| formula | symmetry | system | method | result |
|---|---|---|---|---|
| ZnMn2C | P63/mmc, No. 194 | (0001) slab | ML-BEEF-vdW, on RPBE's structures | adsorption energy of OH by BEEF-vdW -0.99 eV |
| AuPd5Te | P4/mmm, No. 123 | (001) slab | ML-RPBE | adsorption energy of O by RPBE 1.91 eV |
| Sn2Ga2Ti | C2/m, No. 12 | (111) slab | ML-DFT (r2SCAN) | adsorption energy of H by r2SCAN -0.14 eV |
| HfCoKS3 | P21/m, No. 11 | (100) slab | an ML model of the study of adsorption in HSE06 (starting from r2SCAN+rVV10's structures) | adsorption energy of S by HSE06 0.22 eV |
| AlGa4IrRhFe3 | C2, No. 5 | (001) slab | ML-BEEF-vdW, on RPBE's structures | adsorption energy of OH by BEEF-vdW -0.46 eV |
| In8As7N | F-43m, No. 216 | (110) slab | ML-RPBE | adsorption energy of H by RPBE -0.33 eV |
| SnMn3As | Pm-3m, No. 221 | (211) slab | ML-DFT (r2SCAN) | adsorption energy of O by r2SCAN -0.75 eV |
| Sc17Fe6BiSb | Pmma | (100) surface | an ML model of the study of adsorption in HSE06+D4 (starting from r2SCAN's structures) | adsorption energy of S by HSE06+D4 -3.88 eV |